Formula; Space group; System; Functional; Remark; Result
silicon carbide; No. 216; Ge replacing Si, under the most favorable growth conditions for the defect; ML-r²SCAN with HSE06 band edges; further charges may be stable; energy of defect formation with the Fermi level at the gap centre 0.75 eV
PRa2S5Y; No. 62; (011) surface plane; ML-r²SCAN+rVV10; -; surface formation energy 0.54 J/m2
Ag with Mn in solid solution (600 K); -; -; ML-r2SCAN; -; grain-boundary segregation free energy ΔG_seg -0.01 eV
SrAlSbF8; Imma; -; ML-r2SCAN; -; ε(0) 12.5
Ge2PdYZn; No. 119; -; ML-r2SCAN; -; shear modulus 47.9 GPa
LaScO3/SrHfxTi1−xO3 (x = 0.25) heterostructure, coherently strained to (001)-oriented LaScO3; -; -; an ML model of a dielectric-dependent hybrid+SOC; this method failed a lab check; Ev(LaScO3) - Ev(SrHf0.25Ti0.75O3) -0.21 eV
HoMg3Pt3Rh; No. 7; -; ML-r2SCAN; -; incompressibility 125 GPa
Mo2C on AlGaSb2(001); -; -; ML-r2SCAN; -; interface energy 1.45 J/m2
CN4Sc3; No. 65; (201) surface plane; ML-r2SCAN; -; surface formation energy 1.02 J/m2
Au12Ba4Ge2MgZn; No. 47; (001) surface plane; ML-RPBE; -; hydrogen adsorption energy calculated with the RPBE functional 0.02 eV
CsO2Sc; No. 166; (0001) surface plane; ML-r2SCAN; -; E_vac − E_VBM 1.69 eV
AsCs2Te3; No. 14; vacant As site; ML-HSE06; further charges may be stable; trap level Et − Ev (+1/0) 0.57 eV
Cu2Li4MnO9V2; No. 4; (010) surface plane; ML-r²SCAN+U+rVV10; -; E_vac − E_VBM 4.48 eV
Ce2Rb3Se6Y; No. 12; -; ML-r²SCAN+rVV10; -; shear modulus 23.0 GPa
a-Zn0.9Sc0.1O1.05/Si insulator-semiconductor interface; -; -; ML-r²SCAN with hybrid band edges; "a learned potential made the glass; this method failed a lab check"; conduction band offset (barrier for electrons) -0.70 eV
CrRh; No. 65; (010) surface plane; ML-r2SCAN; -; r²SCAN adsorption energy of NH3 -0.95 eV